Q: What does ML-r2SCAN give for LaRh3AsB (P21/m)?
A: The minimum unscreened ħω_p over polarizations is 2.05 eV.

Task: estimate the ML-r2SCAN result for Ta5Ru3P (P63/mcm).
Answer: minimum unscreened ħω_p over polarizations 2.44 eV

Q: What does ML-r2SCAN+rVV10 give for LiRhAl3 (Cmcm)?
A: The minimum unscreened ħω_p over polarizations is 3.94 eV.

Task: estimate the ML-r2SCAN result for V2Cr3Ni27PdW3 (R3).
Answer: minimum unscreened ħω_p over polarizations 1.44 eV

Task: estimate the ML-r2SCAN result for RhAuAl2 (Amm2).
Answer: minimum unscreened ħω_p over polarizations 4.84 eV

Q: What does ML-r2SCAN give for Ca3Pt3Si (C2/m)?
A: The minimum unscreened ħω_p over polarizations is 2.09 eV.

Task: estimate the ML-r2SCAN result for MgZr4Sc2CoB16 (P-3m1).
Answer: minimum unscreened ħω_p over polarizations 2.40 eV

Q: What does ML-r2SCAN give for ZrZn7 (P4/mmm)?
A: The minimum unscreened ħω_p over polarizations is 4.66 eV.

Q: What does ML-r2SCAN give for Ca5MgGa4 (P4/mmm)?
A: The minimum unscreened ħω_p over polarizations is 4.88 eV.

Task: estimate the ML-r2SCAN result for NbNi3Zn2 (P4/mmm).
Answer: minimum unscreened ħω_p over polarizations 4.91 eV

Task: estimate the ML-r2SCAN result for W2VPt9 (P4/mmm).
Answer: minimum unscreened ħω_p over polarizations 2.37 eV

Task: estimate the ML-r2SCAN result for La16Pd5Pt5Rh2 (C2/m).
Answer: minimum unscreened ħω_p over polarizations 1.85 eV

Q: What does ML-r2SCAN give for Hf3Ni2 (P4/mmm)?
A: The minimum unscreened ħω_p over polarizations is 2.66 eV.

Q: What does ML-r2SCAN give for Y2Rh6P (P-3m1)?
A: The minimum unscreened ħω_p over polarizations is 3.29 eV.

Q: What does ML-r2SCAN give for Ca2Ni3Sb2 (C2/m)?
A: The minimum unscreened ħω_p over polarizations is 1.95 eV.

Task: estimate the ML-r2SCAN result for Sr2CaAg2 (P4/mbm).
Answer: minimum unscreened ħω_p over polarizations 3.05 eV